{"formula": "ZnPdF₆ (011̄2) (R3̄)/ZnF₂ (101) (P4₂/mnm) stack", "xc": "ML-r2SCAN+rVV10", "closest atomic contact across the interface [Å]": 1.99}
{"formula": "LaSe (100) (Fm3̄m)/NaMgAs (001) (P4/nmm) stack, coincidence cell 2", "xc": "ML-r2SCAN+rVV10", "closest atomic contact across the interface [Å]": 2.77}
{"formula": "Ba₂ZnAs₂ (010) (Ibam)/Li₂O (111) (Fm3̄m) stack", "xc": "ML-r2SCAN+rVV10", "closest atomic contact across the interface [Å]": 2.69}
{"formula": "R-3m CdCN2(01-12) on P-3m1 SnS2(0001)", "xc": "ML-r2SCAN+rVV10", "closest atomic contact across the interface [Å]": 3.05}
{"formula": "Fm-3m BaO(100) on I-42m Cu2CdSiTe4(001)", "xc": "ML-r2SCAN+rVV10", "closest atomic contact across the interface [Å]": 1.87}
{"formula": "YRh₂ (111) (Fd3̄m)/CsBr (110) (Pm3̄m) stack", "xc": "ML-r2SCAN+rVV10", "closest atomic contact across the interface [Å]": 2.68}
{"formula": "BaBr₂ (001) (Pnma)/HfSe₃ (101) (P2₁/m) stack", "xc": "ML-r2SCAN+rVV10", "closest atomic contact across the interface [Å]": 2.90}
{"formula": "CoSi₂ (111) (Fm3̄m)/Bi₂O₂Te (103) (I4/mmm) stack", "xc": "ML-r2SCAN+rVV10", "closest atomic contact across the interface [Å]": 1.69}
{"formula": "Fm-3m Be2C(111) on Fm-3m MgO(100)", "xc": "ML-r2SCAN+rVV10", "closest atomic contact across the interface [Å]": 1.78}
{"formula": "Li₂CN₂ (101) (I4/mmm)/Ba₃As₂O₈ (0001) (R3̄m) stack", "xc": "ML-r2SCAN+rVV10", "closest atomic contact across the interface [Å]": 2.05}
{"formula": "YGe₃ (001) (Cmcm)/Mg₃Nb₆O₁₁ (112̄0) (P3̄m1) stack", "xc": "ML-r2SCAN+rVV10", "closest atomic contact across the interface [Å]": 2.03}
{"formula": "Pm-3m YB6(110) on Fd-3m Ge(110)", "xc": "ML-r2SCAN+rVV10", "closest atomic contact across the interface [Å]": 2.11}
{"formula": "MnGa (001) (P4/mmm)/P (010) (Cmce) stack", "xc": "ML-r2SCAN+rVV10", "closest atomic contact across the interface [Å]": 2.35}
{"formula": "ScAl₃ (100) (Pm3̄m)/Sb₂Te (0001) (P3̄m1) stack", "xc": "ML-r2SCAN+rVV10", "closest atomic contact across the interface [Å]": 2.75}
{"formula": "Pm-3n Nb3Au(110) on P4mm BaTiO3(100)", "xc": "ML-r2SCAN+rVV10", "closest atomic contact across the interface [Å]": 2.05}
{"formula": "SrO (100) (Fm3̄m)/Si₃N₄ (101̄0) (P6₃/m) stack", "xc": "ML-r2SCAN+rVV10", "closest atomic contact across the interface [Å]": 1.65}
{"formula": "TiSi (001) (Pnma)/AlSb (110) (F4̄3m) stack", "xc": "ML-r2SCAN+rVV10", "closest atomic contact across the interface [Å]": 2.46}
{"formula": "MoSi₂ (110) (I4/mmm)/BaS₃ (100) (P4̄2₁m) stack", "xc": "ML-r2SCAN+rVV10", "closest atomic contact across the interface [Å]": 2.22}
{"formula": "ZrSi₂ (010) (Cmcm)/MgSe (100) (Fm3̄m) stack", "xc": "ML-r2SCAN+rVV10", "closest atomic contact across the interface [Å]": 2.78}
{"formula": "Zr₃Al₃C₅ (0001) (P6₃/mmc)/ScPO₄ (100) (I4₁/amd) stack", "xc": "ML-r2SCAN+rVV10", "closest atomic contact across the interface [Å]": 1.86}
{"formula": "YGe₃ (010) (Cmcm)/BaS₃ (001) (P4̄2₁m) stack", "xc": "ML-r2SCAN+rVV10", "closest atomic contact across the interface [Å]": 2.56}
{"formula": "P63mc CdSe(11-20) on P42/mnm TiO2(110), fit 2", "xc": "ML-r2SCAN+rVV10", "closest atomic contact across the interface [Å]": 2.34}
{"formula": "AlN (112̄0) (P6₃mc)/Te (101̄0) (P3₁21) stack", "xc": "ML-r2SCAN+rVV10", "closest atomic contact across the interface [Å]": 2.34}
{"formula": "Ta (110) (Im3̄m)/Ag₂BaGeS₄ (001) (I4̄2m) stack", "xc": "ML-r2SCAN+rVV10", "closest atomic contact across the interface [Å]": 2.43}
{"formula": "R-3m B6As(10-11) on Cmcm YBO3(100)", "xc": "ML-r2SCAN+rVV10", "closest atomic contact across the interface [Å]": 1.54}
{"formula": "P42/mnm FeF2(110) on I-42d CuInS2(110)", "xc": "ML-r2SCAN+rVV10", "closest atomic contact across the interface [Å]": 2.19}
{"formula": "LaPb₃ (110) (Pm3̄m)/LiF (100) (Fm3̄m) stack", "xc": "ML-r2SCAN+rVV10", "closest atomic contact across the interface [Å]": 2.79}
{"formula": "GeTe (100) (Fm3̄m)/SnTe (111) (Fm3̄m) stack", "xc": "ML-r2SCAN+rVV10", "closest atomic contact across the interface [Å]": 3.06}
{"formula": "P6/mmm ZrB2(0001) on Cmce Ba5Sb4(100)", "xc": "ML-r2SCAN+rVV10", "closest atomic contact across the interface [Å]": 2.77}
{"formula": "Cmcm CaPtO3(010) on I-42d CuAlTe2(001)", "xc": "ML-r2SCAN+rVV10", "closest atomic contact across the interface [Å]": 2.47}
{"formula": "NdPt₂ (110) (Fd3̄m)/NaI (110) (Fm3̄m) stack", "xc": "ML-r2SCAN+rVV10", "closest atomic contact across the interface [Å]": 2.84}
{"formula": "YSi₂ (101̄1) (P6/mmm)/CaF₂ (111) (Fm3̄m) stack", "xc": "ML-r2SCAN+rVV10", "closest atomic contact across the interface [Å]": 2.31}